Surrogate-model predictions for possibly hypothetical materials

Calculations on the (102) surface of CuFe2GaB4 (I-42m) with ML-r2SCAN+rVV10 yield a specific surface energy of 1.90 J/m^2.
With ML-r2SCAN+U, we obtain for ScMnTeO6 (C2/c) an average electron effective mass of 2.48 m0.
Calculations on a neutral V_O center in Ba2RhIr3O12 (C2) (O-rich regime) with ML-r²SCAN yield an energy of formation of 1.05 eV.
With ML-r2SCAN+rVV10, we obtain for ErNiSb(110) on V2MoO8(010) (remark: this method failed a lab check) a W_sep of 2.49 J/m^2.
With ML-r²SCAN, we obtain for NaBa4Cd3 (001) (P4/mmm) a specific surface energy of 0.37 J/m^2.
Calculations on Cs3K2Si5H5 (Imm2) with ML-r2SCAN+rVV10 yield an average electron effective mass of 0.83 m0.
Calculations on Na3InSe3 (C2/c) with ML-r2SCAN+rVV10 yield a formation enthalpy of -1.11 eV atom⁻¹.
With ML-r2SCAN+rVV10 with HSE06 band edges, we obtain for Ca3SnO(110)/SiC2N4(110) a ΔEv (Ca3SnO relative to SiC2N4) of 3.39 eV.
Calculations on CaZrAl3Au3 (Pnma) with ML-r²SCAN (remark: without LO-TO splitting) yield a highest-frequency Γ mode without LO–TO splitting of 334 cm⁻¹.
Calculations on MgMn2SO6 (P2_12_12) with ML-r2SCAN+U, with HSE06's ε∞ yield a static dielectric constant of 9.6.
Calculations on Ta3GaC (110) (Pm-3m) with ML-r²SCAN yield a r²SCAN adsorption energy of O of -2.71 eV.
With ML-r²SCAN, we obtain for Be3ZnSe4 (010) (Pmn2_1) an E_vac − E_VBM of 6.17 eV.
Calculations on LiFeGe (001) (P4/nmm) with an ML model of the study of adsorption in HSE06+D4 (starting from r2SCAN's structures) yield a HSE06-D4 adsorption energy of NH3 of -0.48 eV.
Calculations on the MgLa/diamond(001) interface with ML-r2SCAN with HSE06 band edges (remark: this method failed a lab check) yield a φBn of 4.44 eV.
With ML-r2SCAN+rVV10, we obtain for Rb2Pb2Te3 (Pnma) a bulk modulus K of 18.9 GPa.
With ML-r²SCAN, we obtain for Zr8Ti2SiGe3Sb16 (P4/nmm) a shear modulus of 61 GPa.
Calculations on a Fe_B center in Sr3(BO3)P (P6_3/mmc) (growth conditions most conducive to defect formation) with ML-r2SCAN with HSE06 band edges (remark: further charges may be stable) yield a ΔHf (EF = E_VBM + Eg/2) of 1.29 eV.
Calculations on a neutral V_Pt center in Ta5NbNi4Pt2Al4Sb2 (Amm2) (Pt-rich regime) with ML-r²SCAN yield an energy of formation of 3.85 eV.
With ML-r²SCAN, we obtain for the ScCu2Ga/AlN(10-10) interface a γ_int of 1.23 J/m^2.
With ML-HSE, we obtain for a (211) slab of MgMn2O4 (magnesium manganese(III) oxide) (I4_1/a) (from the bulk band edges) an E_vac − E_VBM of 6.35 eV.
Calculations on PbSe(110)/SiGe(110) with ML-r2SCAN+rVV10 with HSE06 band edges yield a ΔEv (PbSe relative to SiGe) of -0.40 eV.
Calculations on C13H13NO4 (C2) with ML-HSE (remark: without LO-TO splitting) yield a highest-frequency Γ mode without LO–TO splitting of 3314 cm⁻¹.
Calculations on amorphous Ge19Ga8Ba73 with ML-r2SCAN+rVV10 (remark: a learned potential made the glass) yield a Young's modulus (Y) of 19.1 GPa.
Calculations on a film of Ir(111) on ZrN(001) with ML-r2SCAN+rVV10 (remark: this method failed a lab check) yield a W_sep of 3.91 J/m^2.